Estimated by a model fitted to DFT

ML-r2SCAN+rVV10 gives orthorhombic TiB(101) covered by cubic SrMg(111) a work of separation of 2.34 J/m².
ML-r2SCAN+rVV10 predicts that R3c BiFeO3(11-20) on I41/amd TiO2(112) has a work of separation of 1.14 J/m².